Estimates, from a fitted model

# ML-estimated atomic volume [Å³ per atom]; ML-estimated thermal conductivity [W m⁻¹ K⁻¹]; ML-estimated linear thermal expansion coefficient [×10⁻⁶ K⁻¹]; ML-estimated energy of formation [eV/atom]
B1 Cs1 H2 Ni2 O10 P2, 11.5 2.52 14 -2.1
Ca3Ti2NbN9, 13.1 3.25 10 -1.2
C8H12I2Te, 13.3 2.25 29 0.03
Cu1 Mn2 O2 P2 Sr2 (I4/mmm), 16.2 2.56 15 -1.6
gadolinium erbium vanadium oxide (Gd₀.₅₇Er₀.₄₃VO₄) (I4₁/amd), 13.5 6.8 4.7 -3.2
rubidium mercury arsenide (RbHg₄As₃), 27 0.76 27 -0.11
CrH₆N₄C₆O₂, 11.7 2.67 20 -0.22
Nd3Ru13B2, 15.4 11.4 8 -0.16
Ba3 S6 Sb1 Sc1, 27 0.75 14 -1.9
Ag2TeF6, 15.2 0.465 26 -1.7
TmGa₇Pt₃ intermetallic, 16.6 17.3 14 -0.66
K₂CuH₂C₄N₄O, 15.1 1.66 25 -0.27
Br2 Ge1 La2, 33 1.33 19 -1.7
Ag3 C6 K2 Li1 N6, 20 1.28 25 0.04
thallium chromium fluoride (TlCrF₆), 14.1 1.60 25 -2.4
NaCoRb4O4, 22 1.11 25 -1.4